Neither calculated nor measured, every value below is a machine-learned model's estimate of what the named method would find. Some random noise has been added.

The value we adopt for the surrogate r2SCAN meta-GGA bulk-to-interface transfer energy (dopant energy at the best interface site minus that in the semiconductor) of Sb on the Ge sublattice at the junction of Mg and Ge (100) (remark: an idealized interface) is -1.2 eV.
As for a single As atom replacing Si at an interface site in the YGa/Si (111) stack (remark: an idealized interface), the bulk-to-interface segregation energy with surrogate r2SCAN meta-GGA comes out at -2.31 eV.
The surrogate r2SCAN meta-GGA data give the segregation energy for one Mn atom in an interstitial position at the interface of Zr2Si on SiGe (100) (remark: an idealized interface) as -2.18 eV.
Surrogate r2SCAN meta-GGA predicts the segregation energy (dopant energy at the best interface site minus that inside the semiconductor) for the Cr_i defect at the interface that Si (110) forms with HfOs (remark: an idealized interface) to be about -2.2 eV.
In surrogate r2SCAN meta-GGA, the interface segregation energy associated with WGe2 on Si (100) with the Ni interstitial at the interface (remark: an idealized interface) is about -1.5 eV.
Estimated minimum segregation energy (interface minus semiconductor interior, at the most favourable site) for Se occupying one Si site at the interface between BeAu and Si (111) (remark: an idealized interface) (surrogate r2SCAN meta-GGA): -1.1 eV.
This section concerns Ti3Rh5 on Si (111) with the W interstitial at the interface (remark: an idealized interface), whose bulk-to-interface transfer energy (dopant energy at the best interface site minus that in the semiconductor) in surrogate r2SCAN meta-GGA is about -1.8 eV.
